Estimates for ideal, clean interfaces

P63/mmc Nb2AlC(0001) on R-3m Y2C(0001) by estimated r2SCAN+rVV10 => work per unit area to separate the interface into two free surfaces 3.07 J/m2
Sc(0001) bonded to Ti-terminated CaTiO$_3$(010) by estimated r2SCAN+rVV10 (remark: this method failed a lab check: a work of adhesion's change between two substrates) => reversible work per unit area to separate the interface into two free surfaces 2.92 J/m2
hexagonal Ti$_3$Al(0001) on rhombohedral PdCoO$_2$(01$\bar{1}$5) by estimated r2SCAN+rVV10 => work per unit area to separate the interface into two free surfaces 5.03 J/m2
I4/mcm Co2B(110) on Pm-3m TiTc(100) by estimated r2SCAN+rVV10 => work per unit area to separate the interface into two free surfaces 4.83 J/m2
hexagonal TaSi$_2$(0001) on rhombohedral Zr$_3$O(0001) by estimated r2SCAN+rVV10 => work per unit area to separate the interface into two free surfaces 4.42 J/m2
orthorhombic Pd$_3$B(001) on cubic Cu$_3$TaS$_4$(110) by estimated r2SCAN+rVV10 (remark: this method failed a lab check: work of separation) => work per unit area to separate the interface into two free surfaces 1.37 J/m2
tetragonal Ir$_3$Si(101) on hexagonal ScB$_2$(10$\bar{1}$1) by estimated r2SCAN+rVV10 => work per unit area to separate the interface into two free surfaces 4.43 J/m2
F-43m NbRuSb(100) on Imma Zn2SnO4(001) [spinel (100)] by estimated r2SCAN+rVV10 => work per unit area to separate the interface into two free surfaces 1.87 J/m2